Surrogate-model predictions

When Pm-3m Ca3SnO(110) on I-42d AgAlTe2(101) is calculated with surrogate r2SCAN+rVV10, the work of separation (WoS) is 1.2 J m⁻².
When the P6/mmm scandium diboride (10-11)/I4/mcm dihafnium silicide (211) interface is calculated with surrogate r2SCAN+rVV10, the work of separation (WoS) is 3.5 J m⁻².